formula; space group; system; theory; remark; result
trigonal Ta26SmBC26(0001); P-3m1, trigonal; -; ML-DFT (r2SCAN); -; E_vac − E_F 3.00 eV
tetragonal Mg3CaTe4; P4/mmm, tetragonal; -; ML-r2SCAN and r2SCAN+rVV10; -; static dielectric constant ε_0 30.7
film of Zr3Au on H-terminated diamond(110); -; -; ML-DFT (r2SCAN); -; specific interface energy γ_i 0.76 J m-2
PbSe(100)/Te(10-10); -; -; ML-r2SCAN+rVV10; this method failed a lab check; separation work 0.37 J m-2
tetragonal ordered Ba2Zr0.8Ti0.2S4(120); I4/m, tetragonal; -; ML-r2SCAN+rVV10; -; surface energy σ 0.67 J m-2
triclinic MoSc22LuSe24S24; P1, triclinic; -; ML-HSEsol; -; predicted bandgap 1.48 eV
InxAl1−xAs (x = 0.5625)/In0.5Al0.4375Ga0.0625As grown on Cd0.125Mg0.875Se(110); -; -; ML-HSE06+SOC; this method failed a lab check; barrier height for holes going from In0.5625Al0.4375As to In0.5Al0.4375Ga0.0625As 0.00 eV
rhombohedral CdMg2N2(10-17); R-3m, rhombohedral; -; ML-DFT (r2SCAN); -; E_vac − E_VBM 4.03 eV
a-Ta2O5/InSb gate stack; -; -; ML-r2SCAN with hybrid band edges; "a learned potential made the glass; this method failed a lab check"; barrier height for electrons going from InSb to Ta2O5 2.33 eV
Si1−xGex (x = 0.90625)/Si grown on Si0.5Ge0.5(110); -; -; ML-HSE06+SOC; this method failed a lab check; barrier height for holes going from Si0.09375Ge0.90625 to Si 0.72 eV
monoclinic lithium iridate; C2/m, monoclinic; point defect O_{i}; ML-r2SCAN with HSE06 band edges; further charges may be stable; (+1/0) charge transition level above the VBM 0.55 eV
triclinic Ag3Li11Cs4F24; P1, triclinic; -; ML-DFT (r2SCAN); -; predicted bandgap 1.06 eV
monoclinic Hf2FeK2S6; C2/m, monoclinic; -; ML-hybrid DFT (HSE06); -; predicted bandgap 2.36 eV
Y4RuGe8; P-1; -; ML-DFT (r2SCAN); -; unscreened plasma frequency 2.48 eV
cubic Hg2Ga2S; Fd-3m, cubic; -; ML-DFT (PBEsol); -; modulus of elasticity in shear 11.2 GPa
Ir(111)/orthorhombic perovskite-type LaInO3(001) interface; -; -; ML-r2SCAN+rVV10; this method failed a lab check; ideal work of separation (W_sep) 1.90 J m-2
YMnBi2; P63/mmc; neutral Mn vacancy, Mn-rich; ML-DFT (r2SCAN); -; formation energy 0.34 eV
monoclinic CdBa2F6; P21/c, monoclinic; -; ML-r2SCAN+rVV10; -; hole effective mass 12.2 mₑ
triclinic Cu2Nb2SbSe2S4; P1, triclinic; -; ML-r2SCAN+rVV10; -; unscreened plasma frequency 1.76 eV
orthorhombic Sn16PdY7(210); Pnma, orthorhombic; -; ML-DFT (r2SCAN); -; E_vac − E_F 4.00 eV
InAs1−xPx (x = 0.875)/In0.375Ga0.625As0.5625Sb0.4375 grown on GaAs(001); -; -; ML-HSE06+SOC; this method failed a lab check; barrier height for electrons going from InAs0.125P0.875 to In0.375Ga0.625As0.5625Sb0.4375 0.11 eV
cubic Sc3C6Zn2; Im-3m, cubic; -; ML-DFT (r2SCAN); -; enthalpy of formation -0.30 eV per atom
ZrB12(111)/Ni2Si(101); -; -; ML-r2SCAN+rVV10; this method failed a lab check; separation work 4.51 J m-2
amorphous Sb21Ge14As13Se52; -; -; an ML model of a learned potential; -; density 4.75 g cm⁻³